These calculated values have been blurred a little, so none is exact

Compound	Symmetry	Case	Functional	Remark	Result
monoclinic HfO2	P21/c	single Nb atom replacing Hf immediately neighbouring the Mg_Hf substitutional defect	approximate HSE06	-	charge-neutral pair binding energy 2.38 eV
wurtzite GaN	P63mc	nearest-neighbour pair of an extra N atom between lattice sites and O occupying one N site	approximate HSE06	O_N–N_i(-2) has rearranged away from the named sites	association energy for O_N(+1) + N_i(-1) + 2 e⁻ → O_N–N_i(-2) 2.14 eV
monoclinic ZrO2	P21/c	Al on Zr's site next to Al on Zr's site	approximate HSE06	-	charge-neutral pair binding energy 1.2 eV